Surrogate-model predictions

ML-estimated r2SCAN+rVV10 run on cubic TiPtGe (100)/tetragonal AlGaAs2 (001) [zincblende (100)] interface finished: work of separation = 2.1 J/m²
ML-estimated r2SCAN+rVV10 run on cubic YB12 (111)/hexagonal ScB2 (0001) interface finished: work of separation = 7.32 J/m²
ML-estimated r2SCAN+rVV10 run on cubic Mo3Si (100)/hexagonal Pt2Ge (10-10) interface finished: work of separation = 4.4 J/m²
ML-estimated r2SCAN+rVV10 run on R-3c IrF3(01-12) on F-43m LiZnN(110) finished: work of separation = 1.85 J/m²
ML-estimated r2SCAN+rVV10 run on C2/m Ni3Sn4(20-1) on P63/mmc Tl(0001) finished: work of separation = 1.35 J/m²
ML-estimated r2SCAN+rVV10 run on hexagonal LaCu2 (0001)/monoclinic TaTe2 (20-1) interface finished: work of separation = 1.57 J/m²
ML-estimated r2SCAN+rVV10 run on cubic LaH2 (110)/orthorhombic Sb2S3 (100) interface (remark: this method failed a lab check: work of separation) finished: work of separation = 2.05 J/m²
ML-estimated r2SCAN+rVV10 run on rock-salt TbTe (100)/cubic GaAs (100) interface (remark: this method failed a lab check: work of separation) finished: work of separation = 1.07 J/m²
ML-estimated r2SCAN+rVV10 run on tetragonal LaOF (101)/cubic Li2Te (111) interface finished: work of separation = 0.54 J/m²
ML-estimated r2SCAN+rVV10 run on cubic ScSb (100)/cubic BaMoO3 (111) interface finished: work of separation = 1.9 J/m²
ML-estimated r2SCAN+rVV10 run on Pd(111) on Ta-ended TaN(0001) (tungsten carbide structure) (remark: this method has passed no lab check, and failed one on pairs that react) finished: work of separation = 5.66 J/m²
ML-estimated r2SCAN+rVV10 run on hexagonal PdTe (0001)/tetragonal FePt (001) interface finished: work of separation = 2.88 J/m²
ML-estimated r2SCAN+rVV10 run on cubic ZrRu (100)/tetragonal Nb4N5 (001) interface finished: work of separation = 3.49 J/m²
ML-estimated r2SCAN+rVV10 run on orthorhombic Cu2SnTe3 (010)/wurtzite-derived Mg2PN3 (100) interface (remark: this method failed a lab check: work of separation) finished: work of separation = 0.51 J/m²
ML-estimated r2SCAN+rVV10 run on zinc-blende ZnTe (100)/cubic BaZrO3 (110) interface finished: work of separation = 0.75 J/m²
ML-estimated r2SCAN+rVV10 run on Fm-3m Rh(100) on Pm-3n Nb3Sn(100) finished: work of separation = 5.2 J/m²
ML-estimated r2SCAN+rVV10 run on CrB-type NiB (111)/cubic YPt3 (100) interface finished: work of separation = 4.12 J/m²
ML-estimated r2SCAN+rVV10 run on orthorhombic Ta3N5 (001)/tetragonal HfO2 (001) interface finished: work of separation = 1.61 J/m²
ML-estimated r2SCAN+rVV10 run on tetragonal ZrS (001)/HfO2 (010) (Pbca) interface (remark: this method failed a lab check: work of separation) finished: work of separation = 1.85 J/m²
ML-estimated r2SCAN+rVV10 run on orthorhombic CoGe2 (201)/hexagonal Sr (0001) interface finished: work of separation = 1.94 J/m²
ML-estimated r2SCAN+rVV10 run on tetragonal CoPt (100)/cubic RbI (100) interface (remark: this method failed a lab check: work of separation) finished: work of separation = 0.65 J/m²
ML-estimated r2SCAN+rVV10 run on P63/mmc Ti2AlN(10-10) on Fm-3m Rh(111) finished: work of separation = 3.2 J/m²
ML-estimated r2SCAN+rVV10 run on Fm-3m NbN(100) on I4/mmm Ba2SnO4(001) (remark: this method failed a lab check: work of separation) finished: work of separation = 0.73 J/m²
ML-estimated r2SCAN+rVV10 run on hexagonal Pt2B (10-10)/rhombohedral La2GeI2 (0001) interface (remark: this method failed a lab check: work of separation) finished: work of separation = 0.37 J/m²
ML-estimated r2SCAN+rVV10 run on orthorhombic Cu2SnTe3 (010)/orthorhombic GeS (100) interface (remark: this method failed a lab check: work of separation) finished: work of separation = 0.3 J/m²
ML-estimated r2SCAN+rVV10 run on Fm-3m Ag(111) on P63/mmc ZrNi3(10-10) finished: work of separation = 2.95 J/m²
ML-estimated r2SCAN+rVV10 run on orthorhombic YGe3 (010)/cubic FeNi3 (100) interface finished: work of separation = 4.07 J/m²
ML-estimated r2SCAN+rVV10 run on cubic FeCo (110)/tetragonal LaCuOS (102) interface (remark: this method failed a lab check: work of separation) finished: work of separation = 1.64 J/m²
ML-estimated r2SCAN+rVV10 run on hexagonal Ti5Si3 (0001)/hexagonal Pd2Si (0001) interface finished: work of separation = 3.65 J/m²
ML-estimated r2SCAN+rVV10 run on P63/mmc SrIn2P2(0001) on I222 Ag2BaSnS4(100) finished: work of separation = 1.19 J/m²
ML-estimated r2SCAN+rVV10 run on bcc K (111)/cubic PbS (111) interface (remark: this method failed a lab check: work of separation) finished: work of separation = 0.95 J/m²
ML-estimated r2SCAN+rVV10 run on fcc Au (111)/orthorhombic K2Se3 (100) interface (remark: this method failed a lab check: work of separation) finished: work of separation = 0.84 J/m²